# Surrogate-model predictions for materials that may not exist

Bi$_2$Br$_2$MoO$_5$ (space group P2/c, #13) | ML-r2SCAN+rVV10 | modulus of elasticity in shear: 23 GPa
CuO$_6$PdSr$_2$Ti$_8$ (space group P-31m, #162) | ML-r2SCAN | modulus of elasticity in shear: 75 GPa
GeO$_{24}$Sn$_8$Sr$_7$ (space group P4mm, #99) | ML-r2SCAN | modulus of elasticity in shear: 89 GPa
Ni$_2$P$_2$Sr (space group I4/mmm, #139) | ML-r2SCAN | modulus of elasticity in shear: 47 GPa